Calculated results with some random noise added

{"formula": "diamond cubic Si", "sg": "Fd-3m", "case": "Sn on Si's site next to interstitial Cu", "xc": "approximate hybrid DFT (HSE06)", "binding energy (positive if they attract) (Sn_Si(0) + Cu_i(+1) → Sn_Si–Cu_i(+1)) [eV]": -0.43}
{"formula": "corundum (Al₂O₃)", "case": "Ga-Ga pair (Ga_Al–Ga_Al)", "xc": "approximate hybrid DFT (HSE06)", "binding energy (positive if they attract) (Ga_Al(0) + Ga_Al(0) → Ga_Al–Ga_Al(0)) [eV]": -0.26}
{"formula": "monoclinic HfO2", "sg": "P21/c", "case": "Y on Hf's site next to interstitial Cu", "xc": "approximate hybrid DFT (HSE06)", "binding energy (positive if they attract) (Y_Hf(-1) + Cu_i(+1) → Y_Hf–Cu_i(0)) [eV]": 0.15}
{"formula": "ZB GaAs", "case": "In-Se pair (In_Ga–Se_As)", "xc": "approximate hybrid DFT (HSE06)", "binding energy (positive if they attract) (Fermi level at mid-gap) [eV]": -0.07}
{"formula": "4H-SiC", "sg": "P6₃mc", "case": "vanadium-for-Si substitution adjacent to the H interstitial", "xc": "approximate hybrid DFT (HSE06)", "transition level above valence band (0/-1) [eV]": 1.98}
{"formula": "InGaZnO4", "sg": "P2/m", "case": "Al on Zn's site next to interstitial O, an ordered alloy", "xc": "approximate hybrid DFT (HSE06)", "binding energy (positive if they attract) (between neutral defects) [eV]": 0.86}
{"formula": "Si2N2O", "sg": "Cmc21", "case": "interstitial H next to interstitial H", "xc": "approximate hybrid DFT (HSE06)", "remark": "the host may rearrange around H_i–H_i(-2)", "transition level above valence band (0/-2) [eV]": 5.41}
{"formula": "diamond-cubic Ge", "case": "N-vacancy pair (N_Ge–V_Ge)", "xc": "approximate hybrid DFT (HSE06)", "binding energy (positive if they attract) (N_Ge(0) + v_Ge(-1) → N_Ge–v_Ge(-1)) [eV]": 1.99}
{"formula": "wurtzite AlN", "sg": "P6₃mc", "case": "Be-Zn pair (Be_Al–Zn_Al)", "xc": "approximate hybrid DFT (HSE06)", "binding energy (positive if they attract) (Be_Al(0) + Zn_Al(-1) → Be_Al–Zn_Al(-1)) [eV]": 0.65}
{"formula": "zircon (ZrSiO₄)", "case": "P-vacancy pair (P_Si–V_Zr)", "xc": "approximate hybrid DFT (HSE06)", "remark": "P_Si–v_Zr can rearrange into a lower defect; v_Zr(-4) may not be converged", "binding energy (positive if they attract) (P_Si(+1) + v_Zr(-4) → P_Si–v_Zr(-3)) [eV]": 1.75}
{"formula": "wurtzite GaN", "case": "Ge-Zn pair (Ge_Ga–Zn_Ga)", "xc": "approximate hybrid DFT (HSE06)", "binding energy (positive if they attract) (Ge_Ga(+1) + Zn_Ga(-1) → Ge_Ga–Zn_Ga(0)) [eV]": 0.63}
{"formula": "monoclinic Ga₂O₃", "case": "N-for-O substitution (N_O)", "xc": "approximate hybrid DFT (HSE06)", "transition level below conduction band (0/-1) [eV]": 1.93}
{"formula": "wurtzite ZnO", "case": "Li-vacancy pair (Li_Zn–V_Zn)", "xc": "approximate hybrid DFT (HSE06)", "remark": "Li_Zn probably holds its hole too weakly here", "binding energy (positive if they attract) (Li_Zn(-1) + v_Zn(0) → Li_Zn–v_Zn(-1)) [eV]": 0.53}
{"formula": "zinc-blende InP", "case": "Be-Be pair (Be_In–Be_In)", "xc": "approximate hybrid DFT (HSE06)", "binding energy (positive if they attract) (Be_In(-1) + Be_In(-1) → Be_In–Be_In(-2)) [eV]": -0.34}
{"formula": "monoclinic ZrO₂", "case": "Ga-Nb pair (Ga_Zr–Nb_Zr)", "xc": "approximate hybrid DFT (HSE06)", "binding energy (positive if they attract) (Ga_Zr(-1) + Nb_Zr(-1) → Ga_Zr–Nb_Zr(-2)) [eV]": -0.28}
{"formula": "alpha-quartz SiO₂", "sg": "P3₂21", "case": "C-Cu pair (C_O–Cuᵢ)", "xc": "approximate hybrid DFT (HSE06)", "binding energy (positive if they attract) (C_O(0) + Cu_i(+1) → C_O–Cu_i(+1)) [eV]": 0.82}
{"formula": "ordered Hf₀.₅Zr₀.₅O₂", "sg": "Pc", "case": "migration of the W interstitial, ordered ferroelectric, charge state +6", "xc": "approximate DFT (r2SCAN)", "remark": "r2SCAN's barrier changed by -1.08 eV from the smaller supercell to the larger, so it may not be converged in the cell's size; In r2SCAN a form with the displaced host atom further from the guest, or the host further rearranged, lies up to 0.8 eV below the lowest compact form; The r2SCAN search in 96 sites also met a path whose top is at only about 2.0 eV", "migration barrier (along [0 0 1]) [eV]": 2.86}
{"formula": "zircon-type HfSiO₄", "case": "B-H pair (B_Si–Hᵢ)", "xc": "approximate hybrid DFT (HSE06)", "transition level above valence band (+1/0) [eV]": 0.62}
{"formula": "hexagonal La₂O₃", "case": "Hf-vacancy pair (Hf_La–V_O)", "xc": "approximate hybrid DFT (HSE06)", "transition level below conduction band (+3/+2) [eV]": 1.38}
{"formula": "sphalerite (ZnS)", "case": "vacancy-H pair (V_S–Hᵢ)", "xc": "approximate hybrid DFT (HSE06)", "transition level above valence band (+3/+1) [eV]": 0.29}
{"formula": "Ti", "sg": "P6₃/mmc", "case": "vacancy-mediated Sn diffusion on the Ti sublattice, hcp", "xc": "approximate DFT (r2SCAN)", "migration barrier (within the (0 0 1) plane) [eV]": 0.38}
{"formula": "ZnTe", "sg": "F4̄3m", "case": "Cl-vacancy pair (Cl_Te–V_Zn)", "xc": "approximate hybrid DFT (HSE06)", "transition level above valence band (+1/0) [eV]": -0.57}
{"formula": "GeO₂", "sg": "P4₂/mnm", "case": "migration of the P interstitial, rutile, charge state +3", "xc": "approximate hybrid DFT (HSE06)", "migration barrier (in all three dimensions) [eV]": 2.76}
{"formula": "tetragonal TiSrO₃", "sg": "I4/mcm", "case": "Al-Mg pair (Al_Ti–Mg_Ti)", "xc": "approximate hybrid DFT (HSE06)", "remark": "sensitive to the host's soft mode; the perfect host can distort, which the reference lacks", "binding energy (positive if they attract) (Fermi level at mid-gap) [eV]": -0.69}